Properties predicted by machine learning (not first-principles results):

[ML-DD-r²SCANH with spin-orbit coupling] lanthanum gallium oxide (La4Ga6O15) (Ima2): predicted energy gap = 6.0 eV
[ML-evGW0] SnCdRbKTe4 (Fdd2): predicted energy gap = 2.3 eV
[ML-HSE06 hybrid DFT] Y2TeS (P63/mmc): predicted energy gap = 0.0 eV
[ML-HSE06 hybrid DFT] NbCaO3Br (Pna21): predicted energy gap = 4.5 eV